Surrogate-model predictions

compound	functional	remark	work of separation [J/m^2]
D0a Cu$_3$Al(001)/CrB-type TaB(001) interface	estimated r2SCAN+rVV10	-	4.27
MgCu2-type HfMo$_2$(110)/hexagonal Cd(0001) interface	estimated r2SCAN+rVV10	-	2.69
Nb(110)/rutile-structured GeO$_2$(100)	estimated r2SCAN+rVV10	this method failed a lab check: a work of adhesion's change between two substrates	3.64
Ni(001) on GeO2(100) (rutile structure)	estimated r2SCAN+rVV10	this method failed a lab check: a work of adhesion's change between two substrates	1.56
cubic FeNi$_3$(100)/cubic RbH(110) interface	estimated r2SCAN+rVV10	this method failed a lab check: work of separation	1.09
trigonal Ta$_2$C(01$\bar{1}$1)/tetragonal BaZrN$_2$(001) interface	estimated r2SCAN+rVV10	this method failed a lab check: work of separation	1.15
hexagonal WB$_2$(0001)/orthorhombic Nb$_2$B$_3$(010) interface	estimated r2SCAN+rVV10	-	4.85
P6/mmm MgB2(0001) on Cmcm ScGe(001)	estimated r2SCAN+rVV10	-	3.29